formula & space group & system & functional & surface formation energy [J m⁻²] \\
\hline
Ba$_{4}$P (barium phosphide) & Cmmm & (131)-oriented surface & ML-r2SCAN meta-GGA & 0.29 \\